README: all listed values are machine-learned estimates of what the stated method would give and should not be cited as calculations or measurements. Some random noise has been added.

The ML-predicted r2SCAN+rVV10 prediction for the impurity-modified work of separation of Ir(001) deposited over 1.2e15 O atoms per square centimetre on Pd2Si(10-11) (Fe2P structure) (remark: this method has passed no lab check, and failed one on pairs that react) is about 1.8 J/m².
For Pt(001) bonded to rutile-type RuO2(101) with 7.5 Zr atoms per square nanometre in between (remark: this method has passed no lab check, and failed one on pairs that react), the ML-predicted r2SCAN+rVV10 relaxed work of separation (impurity left on the energetically preferred surface) is 2.9 J/m².
In this work, the relaxed work of adhesion for Cu(111)/orthorhombic perovskite-type LaGaO3(100) with B at 9.4 atoms per nm² between film and substrate (remark: not checked against measurements) at the ML-predicted r2SCAN level is 1.6 J/m2.
According to ML-predicted r2SCAN+rVV10, the relaxed separation work (lower of the values for leaving the impurity on the film or on the substrate) for Ag(001) on ZrO2(001) (tetragonal zirconia structure) with B at a dose of 1.4e15 cm^-2 trapped beneath the film (remark: this method failed a lab check: a work of adhesion's change between two substrates) equals 1.1 J/m2.
Next is CoAl(110) bonded to B-ended aluminium diboride-type ScB2(0001) with B impurities at 1.4e15 cm⁻² in between (remark: not checked against measurements), where ML-predicted r2SCAN puts the relaxed work of separation (cost per unit area of detaching the film, with the impurity on the more favourable face) at 3.20 J/m2.
The separation energy per unit area (after relaxation, impurity kept on the side that minimizes the energy) for the interface between TiN(001) and Zr-ended orthorhombic perovskite-type SrZrO3(010) containing 1.3e15 S atoms per square centimetre (remark: not checked against measurements), according to ML-predicted r2SCAN, is about 0.29 J/m².
Modelling a film of Co(0001) on tetragonal zirconia-type ZrO2(101) with F at 11.0 atoms per nm² at the interface (remark: this method failed a lab check: a work of adhesion's change between two substrates) with ML-predicted r2SCAN+rVV10, one finds that the interfacial work of separation is 1.3 J/m².
ML-predicted r2SCAN | ZrN(001) (rock salt structure) coated with Ta(110), with a sheet density of 6.7e14 N atoms per cm² at the boundary (remark: not checked against measurements) | relaxed work of separation | about 1.6 J/m²
For a system consisting of Pd(001) in contact with RuO2(100) (rutile structure) across an interface containing S at an areal density of 8.4 nm^-2 (remark: not checked against measurements), the ML-predicted r2SCAN work of separation after relaxation is 0.7 J/m2.
For the NiAl(110)/Li2O(110) (antifluorite structure) interface with 2.3 atoms of Mg per square nanometre (remark: not checked against measurements), we find the ML-predicted r2SCAN impurity-modified work of separation to be about 0.9 J/m².
If ML-predicted r2SCAN is used for the CuAu(101)/WSi2(101) (molybdenum disilicide structure) boundary decorated with 4.6 atoms of C per square nanometre (remark: not checked against measurements), the resulting relaxed work of separation (cost per unit area of detaching the film, with the impurity on the more favourable face) is about 1.73 J/m².
This section concerns TiC(001) (rock salt structure) coated with Mg(0001), with Al at a dose of 2.9e14 cm^-2 at the boundary (remark: not checked against measurements), whose relaxed work of separation (cost per unit area of detaching the film, with the impurity on the more favourable face) in ML-predicted r2SCAN is 1.9 J/m2.
In the ML-predicted r2SCAN+rVV10 description of Au(111) bonded to TiSi(001) (FeB structure) with Al impurities at 4.2e14 cm⁻² in between (remark: this method has passed no lab check, and failed one on pairs that react), the relaxed work of separation is 2.7 J/m2.
Checked the ML-predicted r2SCAN+rVV10 relaxed adhesion energy (work per area to split the interface, minimized over which surface keeps the impurity) for the Ag(001)/polar orthorhombic hafnia-type HfO2(210) interface after the addition of Cl at an areal density of 7.0 nm^-2 (remark: this method failed a lab check: a work of adhesion's change between two substrates) and got about 0.73 J/m2.
Next is lithium niobate-type LiNbO3(11-20) covered first with 6.1e14 C atoms per square centimetre and then with Cd(0001) (remark: not checked against measurements), where ML-predicted r2SCAN puts the relaxed work of separation at 0.5 J/m².
Modelling CoAl(110) bonded to rhombohedral MoB2-type MoB2(10-14) with Cl at 0.83 monolayer coverage in between (remark: not checked against measurements) with ML-predicted r2SCAN, one finds that the work of separation is 1.9 J/m².
Using ML-predicted r2SCAN+rVV10, we find that the work of adhesion (energy per area to part the interface into relaxed surfaces, leaving the impurity where the energy is lower) for B-ended Mo2B(001) (CuAl2 structure) covered first with 1/3 ML of S and then with Cd(0001) (remark: this method has passed no lab check, and failed one on pairs that react) is 0.83 J/m².
In ML-predicted r2SCAN+rVV10, the separation energy per unit area (after relaxation, impurity kept on the side that minimizes the energy) associated with Cu(111)/ZrO2(-111) (baddeleyite structure) with 11.3 atoms/nm² of S between film and substrate (remark: this method failed a lab check: a work of adhesion's change between two substrates) is 0.2 J/m2.
